ML estimates for known or invented materials (not first-principles results)

At the ML-r2SCAN+rVV10 level, a-Si0.72Al0.28O1.7N0.11 (remark: a learned potential made the glass) shows an elastic modulus of 87 GPa.